Estimates for ideal, clean interfaces

formula & method & remark & work of separation [J/m²] \\
\hline
HfMo$_{2}$(100) covered by HfSi(210) & estimated r2SCAN+rVV10 & - & 4.61 \\
Zr$_{3}$GeO$_{8}$(001) covered by MoGe$_{2}$(100) & estimated r2SCAN+rVV10 & this method failed a lab check: work of separation & 0.99 \\